Machine-learning estimates, not calculations

m-HfO2, single Be interstitial in the first coordination shell of a single N interstitial by ML-predicted HSE06 (remark: shallow levels aren't counted) => transition level above valence band (+4/+3) 1.42 eV
2H-AlN, complex of Zr substituting for Al and a Co atom at an interstitial site by ML-HSE06 (remark: shallow levels aren't counted) => E(0/-1) − E_VBM 5.04 eV